Machine-learning estimates, not calculations

| Crystal | Symmetry | System | Theory | Remark | Result |
|---|---|---|---|---|---|
| anatase TiO2 | - | substitutional Nb on the Ti sublattice paired with S at an O site | estimated HSE06 | shallow levels aren't counted | thermodynamic charge transition level (+5/+3) from the valence band 1.94 eV |
| monoclinic ZrO2 | - | extra, interstitial nitrogen atom paired with an extra, interstitial nitrogen atom | ML-HSE06 | - | complex binding energy for total charge +4 0.36 eV |
| silicon | - | extra Cr atom between lattice sites and Pd at a site normally held by Si on neighbouring sites | ML-estimated HSE06 | - | pair binding energy for a Fermi level at mid-gap 1.07 eV |
| α-quartz SiO2 | P3221 | complex of the Al_Si substitutional defect and a single Ca atom replacing Si at nearest-neighbour separation | ML-predicted HSE06 | shallow levels aren't counted | E(-2/-3) − E_VBM 4.78 eV |
| cubic diamond (C) | - | Pt substituting for C next to interstitial C | estimated HSE06 | - | charge-neutral pair binding energy 4.2 eV |
| rock-salt MgO | - | complex of a C_Mg substitution and an extra, interstitial H atom | estimated HSE06 | - | fixed-charge binding energy (q = -2) 3.67 eV |
| bulk hexagonal BN | - | Al_B-Fe_B complex | surrogate HSE06 | shallow levels aren't counted | 0/-1 ionization level above the VBM 3.18 eV |
| zinc-blende SiGe | - | N_Si-Pt_Ge complex, an ordered alloy | ML-predicted HSE06 | shallow levels aren't counted | position of the 0/-1 level above the VBM 0.4 eV |
| 4H-SiC | P63mc | Lu_Si-H_i pair | estimated HSE06 | shallow levels aren't counted | (+1/0) level measured from the valence band maximum 0.19 eV |
| cubic Sc2O3 | - | Cu on the Sc sublattice with a single As atom replacing O as its nearest neighbour | ML-HSE06 | shallow levels aren't counted | position of the +2/+1 level above the VBM 2.2 eV |
| monoclinic Ga2O3 | - | substitutional I on the O sublattice beside Be substituting for Ga | ML-predicted HSE06 | - | binding energy (positive if they attract) (Fermi level at the host's own trapped hole's level) 1.98 eV |
| ferroelectric orthorhombic HfO2 | - | nearest-neighbour pair of Li occupying one Hf site and a vacancy on the O sublattice | ML-estimated HSE06 | shallow levels aren't counted | position of the +2/+1 level above the VBM 0.8 eV |
| hafnon, HfSiO4 | - | complex of Cd on the Hf site and a Ta atom occupying a Si site | ML-predicted HSE06 | shallow levels aren't counted | energy of the 0/-1 transition above the valence band top 0.87 eV |
| cubic ZnTe | - | Mn at a site normally held by Zn adjacent to the Mn interstitial | ML-predicted HSE06 | - | pair binding energy at total charge +1 0.63 eV |
| orthorhombic Si2N2O | - | zinc on the silicon site paired with a vacant nitrogen site | ML-HSE06 | - | binding energy with pair and constituents neutral 4.83 eV |
| germanium | - | Bi at a site normally held by Ge with the N_Ge substitutional defect as its nearest neighbour | ML-estimated HSE06 | - | binding energy of the complex formed via Bi_Ge(+1) + N_Ge(-1) → Bi_Ge–N_Ge(0) 1.32 eV |
| α-Al2O3 | - | complex of a Be_Al substitution and Mg replacing an Al atom | ML-HSE06 | - | binding energy (Fermi level at the conduction band's bottom) -0.45 eV |
| zinc-blende ZnSe | - | Y_Zn-O_i complex | estimated HSE06 | - | binding energy of the +1 complex 0.33 eV |
| wurtzite GaN | - | O_N-Li_i complex | ML-HSE06 | - | binding energy of the complex formed via O_N(+1) + Li_i(+1) → O_N–Li_i(+2) -0.55 eV |
| HfZrO4 | Pc | C-on-O substitution and a single Zn atom replacing Zr on neighbouring sites, an ordered alloy | ML-estimated HSE06 | - | association energy for C_O(+2) + Zn_Zr(-2) → C_O–Zn_Zr(0) 2.26 eV |
| tetragonal SrTiO3 | - | 1NN complex of the Be-on-Ti substitution with C substituting for O | ML-HSE06 | shallow levels aren't counted | -2/-3 level relative to the VBM 3.02 eV |
| cubic Y2O3 | Ia-3 | substitutional Lu on the Y site next to a single Sn atom replacing Y | ML-predicted HSE06 | - | E_B (neutral) 0.08 eV |
| wurtzite AlN | - | C_N-O_i complex | ML-predicted HSE06 | - | energy lowering upon pairing, C_N(+4) + O_i(+1) → C_N–O_i(+5) 3.32 eV |
| cuprite Cu2O | - | complex of Mg at a Cu site and interstitial F | ML-predicted HSE06 | - | binding energy (positive if they attract) (between neutral defects) 2.43 eV |